Approximate values: calculated results with some random noise added.

Estimated shift of the band offsets (Si0.75Ge0.25 less Si) for an interstitial oxygen impurity at the film-substrate interface of Si0.75Ge0.25 on Si(110) (1.19×10¹⁴/cm²) (remark: the alloy is an ordered stand-in) (approximate DFT-r2SCAN): about 0.0 eV.
System: the Re–vacancy pair moving on the Rh sublattice in rhodium metal (No. 225, fcc); functional: approximate DFT-r2SCAN; activation energy of diffusion: about 4.5 eV.
For the top of the highest hop in which the guest moves for the In–vacancy pair moving on the Ca sublattice in calcium fluoride (No. 225, fluorite-type, charge state -1), the approximate DFT-HSE06 value is about 2.4 eV.
Approximate PBE0 predicts the transition level above valence band (+3/+1) for La on Zr's site next to N on O's site in monoclinic ZrO2 (P21/c) to be about 1.73 eV.
Within approximate PBE0, the binding energy (positive if they attract) (Al_La(0) + Al_La(+1) → Al_La–Al_La(+1)) for the Al–Al complex (Al_La–Al_La) in hexagonal lanthana (No. 164) comes to about 0.09 eV.
The approximate r2SCAN+rVV10 with HSE06 band edges hole barrier for the fcc Th(100)/tetragonal PrOBr(001) contact (remark: this method failed a lab check: a barrier's change between two metals on one substrate; 4f levels left out) is 4.45 eV.
With approximate DFT-r2SCAN, the segregation energy (from the interior of Si0.75Ge0.25) for an interstitial sodium impurity at the film-substrate interface of Si0.75Ge0.25 on Si(001) (1.69×10¹⁴/cm²) (remark: the alloy is an ordered stand-in) is about -0.05 eV.
As for migration of the Co interstitial in scandia (No. 206, bixbyite, charge state +1, unpaired electrons: 2), the migration barrier (in all three dimensions) with approximate DFT-r2SCAN comes out at about 1.34 eV.
Here the segregation energy (from the interior of InP) for O in place of As or P at the interface of In0.5Al0.5As on InP(001) (1.43×10¹⁴ per cm²) is given by approximate DFT-HSE06 as about -0.34 eV.
For reference, the approximate DFT-r2SCAN partition energy (inside Ge less inside Si) for Li as an interstitial at the interface of Ge on Si(110) (1.59×10¹⁴ per cm²) is -0.04 eV.
With exchange and correlation described by approximate DFT-HSE06, the migration barrier (in all three dimensions) for migration of the Be interstitial in calcium fluoride (No. 225, fluorite-type, charge state +2) is about 0.72 eV.
We consider P in place of Ge or Si at the interface of Ge on Si(111) (1.95×10¹⁴ per cm²), for which the approximate DFT-HSE06 energy relative to the main interface site (in place of Si, in the interior of Si) is -0.01 eV.
For migration of the N interstitial in lithium tantalate (No. 161, rhombohedral, charge state +3), we find the approximate DFT-HSE06 migration barrier (within the (0 0 1) plane) to be about 1.37 eV.
Using approximate r2SCAN+rVV10 with HSE06 band edges, we find that the electron barrier from the lower sheet into the upper for 1L-HfSSe/1L-ZrS2 is 0.15 eV.
For the In–C complex (In_Ga–C_N) in wurtzite gallium(III) nitride (No. 186) (remark: C_N–In_Ga(+5) may not be converged), the metastable transition level below conduction band (+5/+4) expected from approximate DFT-HSE06 is about 2.53 eV.
Our approximate DFT-r2SCAN estimate of the segregation energy (from the interior of GaN) for substitutional P on the N site at the Al0.25Ga0.75N/GaN(0001) interface (2.85×10¹⁴/cm²) is 0.0 eV.
For the vacancy–vacancy complex (V_O–V_O) in magnesia (No. 225), the lowest energy found relative to the nearest pair (charge +4, 4.21 Å apart) at the approximate DFT-r2SCAN level of theory is 0.12 eV.
